Formula, Symmetry, Method, Remark, Result
Mg7Nd8Na8InH48, F-43m, ML-r²SCAN, -, enthalpy of formation -0.42 eV atom⁻¹
Na5YBi4, P4/mmm, ML-r2SCAN+rVV10, -, enthalpy of formation -0.49 eV atom⁻¹
SnTe(100) [Fm-3m] covered by Mo3B2(100) [P4/mbm], -, ML-r2SCAN+rVV10 with HSE06 band edges, this method failed a lab check, n-SBH 0.39 eV
monolayer MoTe2 on Ag(100), -, ML-r2SCAN+rVV10 with HSE06 band edges, this method failed a lab check, n-SBH 0.47 eV
ordered FeSe0.5S0.5, P4mm, ML-r2SCAN+rVV10, -, effective mass of holes 1.77 m_e
MgLa3N, P4/mcc, ML-r²SCAN, without LO-TO splitting, maximum zone-center phonon frequency (no LO-TO splitting) 360 1/cm
amorphous Ge0.6In0.4O1.8 on 4H-SiC, -, ML-r2SCAN with hybrid band edges, a learned potential made the glass; this method failed a lab check, conduction-band offset (Ge0.6In0.4O1.8 minus 4H-SiC) -1.39 eV
SbTe glass (atomic ratio Sb:Te = 21:79), -, ML-r2SCAN+rVV10, a learned potential made the glass, elastic modulus 20.6 GPa